A fitted model's guesses for possibly hypothetical materials (not calculations).

crystal, space group, case, theory, remark, (0/+) CTL above the VBM [eV]
AgIn5Se8, "P-42m, no. 111", lithium in an interstitial position, ML-DD-RSH-CAM, further charges may be stable, 1.60
MgGaAt5, C2/m, Mg vacancy, ML-DD-RSH-CAM, further charges may be stable, 0.36
ScGa3C3, P63/mmc, Si on Ga's site, ML-DD-RSH-CAM, further charges may be stable, 0.81
Cu2CdGeTe2S2, "C2, no. 5", copper-site platinum, ML-r²SCAN with HSE06 band edges, further charges may be stable, 0.49
Ta2Fe2GeO8, "I-4, no. 82", oxygen self-interstitial, ML-HSE, further charges may be stable, 0.57
CdSnSbP, "Cc, no. 9", hydrogen in an interstitial position, ML-HSE, further charges may be stable, 0.57
K2HfSe3, "Cmcm, no. 63", hafnium-site niobium, ML-DD-RSH-CAM, further charges may be stable, 1.24
MgAl2S4, R-3m, S vacancy, ML-DD-RSH-CAM, further charges may be stable, 1.74
Ra2Mg3F10, "C2/m, no. 12", antisite radium on the magnesium sublattice, ML-r²SCAN with HSE06 band edges, further charges may be stable, 2.30
RbTmO2, "R-3m, no. 166", oxygen-site nitrogen, ML-r²SCAN with HSE06 band edges, further charges may be stable; 4f levels left out, 1.37
C16H14BrCuN2O, "P-1, no. 2", antisite bromine on the hydrogen sublattice, ML-HSE, further charges may be stable, 0.38
CuGeAsS, "Pmn21, no. 31", germanium-site antimony, ML-HSE, further charges may be stable, 0.44
Si2GePdSe8, "I-4, no. 82", antisite germanium on the silicon sublattice, ML-r²SCAN with HSE06 band edges, further charges may be stable, 0.08
ordered SnTe0.5S0.5, "Pmc21, no. 26", sulfur-site palladium, ML-HSE, further charges may be stable, 0.06
AgCuHgSiS4, I-4, Cr on Cu's site, ML-r²SCAN with HSE06 band edges, further charges may be stable, 1.25
BSe2, "P21/c, no. 14", selenium-site bromine, ML-r²SCAN+rVV10 with HSE06 band edges, further charges may be stable, 0.83
GaSe2, "P1, no. 1", selenium-site antimony, ML-DD-RSH-CAM, further charges may be stable, 0.92
Ba2MgGa2P4, C2/m, Li on Mg's site, ML-HSE, further charges may be stable, 0.11
olivine-type Mg2GeS4, -, germanium-site arsenic, ML-HSE, further charges may be stable, 2.14
Si, Fd-3m, interstitial H, ML-HSE, further charges may be stable, 0.78
InAl3O6, R-3, O vacancy, ML-HSE, further charges may be stable, 3.37
Cu2HgGeSeS3, "Cm, no. 8", mercury-site lanthanum, ML-HSE, further charges may be stable, 0.92
Ca6Ga2GeO7, "Cm, no. 8", missing germanium atom, ML-r²SCAN+rVV10 with HSE06 band edges, further charges may be stable, 0.73
CuAlCl4, "P-42c, no. 112", hydrogen in an interstitial position, ML-DD-RSH-CAM, further charges may be stable, 3.14